Learned estimates of DFT results for possibly hypothetical materials (not calculations).

Formula & Method & Remark & Work of separation [J/m²] \\
\hline
La(111)–PbWO₄(001) (scheelite structure) interface & ML-r2SCAN+rVV10 & this method failed a lab check & 1.97 \\
Re(0001)–ZnO(112̄0) (wurtzite structure) interface & ML-r2SCAN+rVV10 & this method failed a lab check & 1.87 \\
TiAl(101)–SiO₂(001) (α-cristobalite structure) interface & ML-r2SCAN+rVV10 & this method failed a lab check & 2.34 \\
Pb(111)–SrF₂(111) (fluorite structure) interface & ML-r2SCAN+rVV10 & this method failed a lab check & 0.29 \\